Machine-learning estimates, not calculations

{"compound": "beta-Si3N4", "system": "Hf_Si-Na_Si pair", "method": "ML-predicted HSE06", "remark": "shallow levels aren't counted", "E_C − ε(-2/-3) [eV]": 3.19}
{"compound": "α-quartz SiO2", "system": "complex of a K interstitial and a Na atom at an interstitial site", "method": "ML-HSE06", "binding energy (positive if they attract) (K_i(-1) + Na_i(+1) → K_i–Na_i(0)) [eV]": 1.94}
{"compound": "ZnTe", "system": "Cu substituting Zn and migrating via a Zn vacancy with charge -2, zinc-blende", "method": "surrogate r2SCAN", "diffusion barrier [eV]": 1.24}
{"compound": "bulk 2H-WS2", "system": "Se_S-V_S pair", "method": "ML-predicted HSE06", "energy gain upon Se_S(0) + v_S(0) → Se_S–v_S(0) [eV]": 0.02}
{"compound": "fluorite CaF2", "system": "Ba on Ca's site next to O on F's site", "method": "surrogate HSE06", "remark": "shallow levels aren't counted", "transition level above valence band (0/-1) [eV]": 4.17}
{"compound": "anatase TiO2", "system": "1NN complex of Cu at an interstitial site with Ga at a site normally held by Ti", "method": "ML-HSE06", "remark": "shallow levels aren't counted", "transition level above valence band (+2/+1) [eV]": 0.7}
{"compound": "InGaZnO4", "system": "mobile interstitial S in the -2 charge state, ordered crystalline", "method": "ML-r2SCAN", "diffusion barrier [eV]": 1.26}
{"compound": "SiC", "space_group": "F-43m", "system": "Cl on the Si site paired with a Si vacancy in charge state -1, 3C", "method": "surrogate HSE06", "energy barrier for diffusion (excluding formation) [eV]": 4.93}
{"compound": "TiN", "system": "Bi(N) diffusing via V(N), rock-salt", "method": "surrogate r2SCAN", "kinetic barrier to long-range diffusion [eV]": 3.79}
{"compound": "HfZrO4", "space_group": "Pc", "system": "Si_O-Li_i complex, an ordered alloy", "method": "ML-HSE06", "binding energy for Si_O(+4) + Li_i(+1) → Si_O–Li_i(+5) [eV]": -0.22}
{"compound": "corundum (Al2O3)", "system": "B_Al-B_Al complex", "method": "surrogate HSE06", "binding energy associated with B_Al(0) + B_Al(0) → B_Al–B_Al(0) [eV]": 0.37}
{"compound": "orthorhombic Si2N2O", "system": "mobile interstitial Ti with charge 0", "method": "ML-predicted r2SCAN", "migration barrier [eV]": 0.7}
{"compound": "rock-salt MgO", "system": "+1 state of O-site Cl with an adjacent O vacancy", "method": "surrogate r2SCAN", "long-range migration barrier [eV]": 4.63}
{"compound": "zinc-blende SiGe", "system": "Pd at a Ge site paired with Sn in place of one Ge atom, an ordered alloy", "method": "ML-HSE06", "charge-conserving binding energy for Pd_Ge(0) + Sn_Ge(0) → Pd_Ge–Sn_Ge(0) [eV]": 0.14}
{"compound": "monoclinic HfO2", "system": "Cd_Hf-Sn_Hf pair", "method": "ML-estimated HSE06", "remark": "shallow levels aren't counted", "transition level below conduction band (+1/0) [eV]": 5.31}
{"compound": "Ga2O3", "space_group": "C2/m", "system": "Sr atom at an interstitial site in charge state +2, β-phase", "method": "estimated r2SCAN", "migration barrier [eV]": 0.86}
{"compound": "zinc-blende GaAs", "system": "extra Cl atom between lattice sites adjacent to La occupying one Ga site", "method": "ML-HSE06", "defect-pair binding energy for La_Ga(0) + Cl_i(+1) → La_Ga–Cl_i(+1) [eV]": 0.37}
{"compound": "NiSi2", "space_group": "Fm-3m", "system": "vacancy-mediated Pd diffusion, fluorite-type, on Si's site, paired with a vacancy of Si", "method": "surrogate r2SCAN", "migration energy [eV]": 1.85}
{"compound": "wurtzite GaN", "system": "first-neighbour pair formed by the S-on-N substitution and Cu at an interstitial site", "method": "ML-estimated HSE06", "remark": "shallow levels aren't counted", "(+2/0) level measured from the valence band maximum [eV]": 2.57}
{"compound": "B4 ZnO", "system": "Mg on Zn's site next to Sb on Zn's site", "method": "surrogate HSE06", "remark": "shallow levels aren't counted", "thermodynamic +3/+2 level above the valence band [eV]": 1.49}
{"compound": "C", "system": "Nb_C-V_C pair [0], diamond-cubic", "method": "ML-r2SCAN", "activation energy for migration [eV]": 8.99}
{"compound": "monoclinic ZrO2", "system": "complex of In at a Zr site and Si at a Zr site", "method": "ML-HSE06", "stabilization energy of the pair in In_Zr(-1) + Si_Zr(0) → In_Zr–Si_Zr(-1) [eV]": 0.37}
{"compound": "wurtzite BeO", "system": "P(i)^-1", "method": "ML-predicted r2SCAN", "migration barrier [eV]": 1.52}
{"compound": "fluorite CeO2", "system": "V_O-K_i pair", "method": "surrogate HSE06", "remark": "shallow levels aren't counted", "thermodynamic +3/+2 level above the valence band [eV]": 2.7}